ML-HSE predicts that Hg(PF6)Cl (P2) has an estimated band gap of 3.93 eV. ML-r2SCAN+U+rVV10 predicts that monoclinic Li2WBr6 (No. 12) (remark: without LO-TO splitting) has a highest zone-center phonon frequency of 295 cm⁻¹. ML-HSE predicts that Sn4TeSe7 (R3m) has an estimated band gap of 0.46 eV. ML-r²SCAN predicts that PbHfS3 (Pnma) (remark: without LO-TO splitting) has a highest zone-center phonon frequency of 346 cm⁻¹. ML-HSE06 + SOC gives Ga0.875Al0.125As/AlP0.5625As0.4375, strained to GaAs (001) (remark: this method failed a lab check) an electron barrier from the first layer into the second of -0.25 eV. ML-HSE gives the (0001) surface of RbK4At5 (P-3m1) (from the bulk band edges) an ionization potential of 5.41 eV. ML-r2SCAN+rVV10 predicts that tetragonal HgAl2S4 (No. 82) has a shear modulus of 22.8 GPa. an ML model of a dielectric-dependent hybrid + SOC gives SrZrO3/Pb0.5Ba0.5TiO3, strained to LaIn0.25Y0.75O3 (001) (remark: this method failed a lab check) a hole barrier from the first layer into the second of -1.20 eV.